## Y2Pd3AuAs4 in P-4m2, tetragonal
ML-r2SCAN meta-GGA results
optical dielectric constant (real part, 633 nm): 2

## AsYBiSe in R3m, rhombohedral
ML-r2SCAN+rVV10 results
optical dielectric constant (real part, 633 nm): 7

## Sc3CuGa3 in C2/m
ML-r2SCAN meta-GGA results
optical dielectric constant (real part, 633 nm): -3

## ZrMg5 in C2/m, monoclinic
ML-r2SCAN meta-GGA results
optical dielectric constant (real part, 633 nm): -4

## SrPdAl4 in Cmcm, orthorhombic
ML-r2SCAN meta-GGA results
optical dielectric constant (real part, 633 nm): -9

## Cd11Sb10 in Immm
ML-r2SCAN+rVV10 results
optical dielectric constant (real part, 633 nm): 9

## Nb6C5O in C2/m, monoclinic
ML-r2SCAN meta-GGA results
optical dielectric constant (real part, 633 nm): -9

## Sc2Ag2Zn in P4/mbm, tetragonal
ML-r2SCAN meta-GGA results
optical dielectric constant (real part, 633 nm): -5

## Sr2Fe3PtGa4 in P-4m2, tetragonal
ML-r2SCAN meta-GGA results
optical dielectric constant (real part, 633 nm): -7

## TaTiRu in P3m1
ML-r2SCAN meta-GGA results
optical dielectric constant (real part, 633 nm): 10

## CaAsInGe2 in I4mm, tetragonal
ML-r2SCAN meta-GGA results
optical dielectric constant (real part, 633 nm): 8

## Ti3Zn4Cd2 in C2/m, monoclinic
ML-r2SCAN meta-GGA results
optical dielectric constant (real part, 633 nm): 1